Estimates only: a machine-learned model predicted what each named method would give, and no value below is a calculation or measurement. Some random noise has been added.

According to ML-estimated r2SCAN, the interface segregation energy (referenced to the dopant inside the semiconductor, negative if the best interface site attracts it) for amorphous Ga0.9Al0.1O1.5 on Si(001) with the Cl_i defect at the interface (remark: an idealized interface; a learned potential made the glass) equals -4.2 eV.
Our ML-estimated r2SCAN estimate of the dopant segregation energy for one Nb atom in an interstitial position at the interface that Si(001) forms with amorphous Ta0.7Ga0.3O2.2 (remark: an idealized interface; a learned potential made the glass) is -0.7 eV.
ML-estimated r2SCAN puts the relaxed film-substrate work of separation for wurtzite-type GaN(11-20) covered first with a sheet density of 7.9e14 C atoms per cm² and then with La(001) (remark: not checked against measurements) at 1.0 J/m².
ML-estimated HSE06 pair binding strength (energy by which the neutral pair lies below its separate neutral constituents) for a pair of adjacent defects in Si (Fd-3m) comprising substitutional Ge on the Si site and Zn on a host lattice site: 0.5 eV.
The best-site segregation energy (interface minus semiconductor interior) for In on the Si sublattice at the junction of Y2In and Si(001) (remark: an idealized interface), according to ML-estimated r2SCAN, is -1.18 eV.
The ML-estimated HSE06 data give the defect-defect binding energy for an interstitial Ru atom directly beside the Ta-on-Si substitution in Si (Fd-3m) (remark: all defects neutral) as 1.9 eV.
The ML-estimated HSE06 prediction for the neutral complex binding energy of Br substituting for Ge with interstitial Ag as its nearest neighbour in Ge (Fd-3m) is 1.8 eV.
Estimated pair binding energy for the nearest-neighbour pair of an extra Li atom between lattice sites and the Cl_i defect in ZrO2 (remark: all defects neutral) (ML-estimated HSE06): 3.6 eV.
The predicted segregation energy for Se substituting for Si at the interface of Si(111) with an overlayer of Hf5Si3 (remark: an idealized interface), using ML-estimated r2SCAN, is -2.02 eV.
The interface segregation energy (lowest-energy interface site minus semiconductor bulk site) that ML-estimated r2SCAN assigns to the Pd interstitial where Zr5Ge3 meets Si(110) (remark: an idealized interface) is -2.4 eV.
ML-estimated r2SCAN predicts the work of separation (relaxed, with the impurity staying on whichever surface gives the lower energy) for Sc(0001) on Ta-ended CuAl2-type Ta2B(001) with B at a dose of 9.0e14 cm^-2 between them (remark: not checked against measurements) to be 4.4 J/m2.
With ML-estimated r2SCAN, the segregation energy (energy change on moving the dopant from inside the semiconductor to its most stable interface site) for Be occupying one Ge site at the buried interface of VSi2-covered Ge(001) (remark: an idealized interface) is about -0.1 eV.
In the ML-estimated r2SCAN description of a single C atom replacing Ge at the interface that Ge(111) forms with Zr2Si (remark: an idealized interface), the dopant segregation energy (best interface site relative to the semiconductor interior, negative if the interface is preferred) is about -1.76 eV.
